At the ML-r2SCAN level, the (041) face of PaSn₂O₂P₃ (Cmcm) shows a surface formation energy of 0.41 J m-2. According to ML-r2SCAN+rVV10, Rb₂TiCl₆ (Ia3̄d) (at a temperature of 300 K) has a lattice contribution to thermal conductivity in the isotopically pure limit of 0.66 W/(m K). According to ML-r2SCAN+rVV10, the ML MoSe₂/Pb (100) interface has an unrelaxed work of separation W_sep of 0.38 J m-2. According to ML-r2SCAN, Mg₃Hf₂In₃ (P4/mmm) has a free-carrier plasma frequency of 4.25 eV. According to ML-r2SCAN+rVV10 with HSE06 band edges, Ce(001) on ScPO4(100) (zircon structure) has an n-type Schottky barrier of 1.38 eV. At the ML-r2SCAN with HSE06 band edges level, As on Ca's site in Ca2ZnTeO6 (P21/c) (remark: further charges may be stable) shows an E(0/+) - E_VBM of 3.58 eV. At the ML-r2SCAN+rVV10 level, two-layer Sb₂SSe₂ (remark: this method failed a lab check) shows a W_sep of 0.300 J m-2. According to ML-r2SCAN, the (101) face of IrCoGe₂ (I4/mmm) has a surface formation energy of 1.28 J m-2. At the ML-r2SCAN+rVV10 level, a-Sb₀.₂₂Te₀.₆₅S₀.₁₃ (remark: a learned potential made the glass) shows a mass per unit volume of 5.54 g/cm3. According to ML-r2SCAN+rVV10, a-ZrHfMgOxNy (Zr:Hf:Mg = 63:28:9, O:N = 95:5) (remark: a learned potential made the glass) has a tensile modulus of 143 GPa. At the ML-r2SCAN+rVV10 level, C₂₆H₂₆Cl₄P₂W (P1̄) shows an effective mass of a hole (m*_h) of 18.6 m0. According to ML-r2SCAN+rVV10 with HSE06 band edges, Sb(0001) on ZrO2(110) (polar orthorhombic hafnia structure) has an n-type Schottky barrier of 2.85 eV. At the ML-HSE06 level, Ba7PbMn6O20 (Cm) shows an estimated bandgap of 3.32 eV. According to ML-r2SCAN with HSE06 band edges, the 3C-SiC (100)/Ru₂B₃ interface (remark: this method failed a lab check) has an n-type Schottky barrier of 0.59 eV. At the ML-HSE06 level, Mg on Ga's site in Ga2SbAs (I-42d) (remark: further charges may be stable) shows an E(−/0) - E_VBM of 0.01 eV. At the ML-GW (G0W0 from r2SCAN) level, MgY₂O₄ (P2₁/c) shows an estimated bandgap of 6.50 eV. At the ML-r2SCAN with HSE06's shift level, a-In₀.₁₆Ge₀.₁₉Sb₀.₁₆Te₀.₄₉ (remark: a learned potential made the glass; this method failed a lab check) shows an estimated optical gap E_opt from Tauc extrapolation of 0.44 eV. According to ML-r2SCAN+rVV10, the Sn-terminated SrSnO₃ (010)–Cu (001) interface (remark: this method failed a lab check) has an ideal work of separation of 1.74 J m-2. At the ML-r2SCAN+rVV10 level, the (111) surface of YSc6Se8 (Fm-3m) shows a work function Φ of 3.67 eV. At the ML-r2SCAN level, K₅Pb₂F₁₃ (C2/m) shows an estimated bandgap of 3.87 eV. At the ML-r2SCAN level, Sr₄Ca₂Y₃Nb₃N₁₂ (P1̄) shows a CBM effective mass of 0.83 m0. According to ML-r2SCAN, Y5PtAu4 (P4/mmm) has a heat of formation of -0.98 eV/atom. At the ML-r2SCAN level, the (312̄) face of Ti₃CoSi₂C (Cm) shows a work function Φ of 4.29 eV. At the ML-r2SCAN level, Ac4P3Se (Cmmm) shows a heat of formation of -1.94 eV/atom.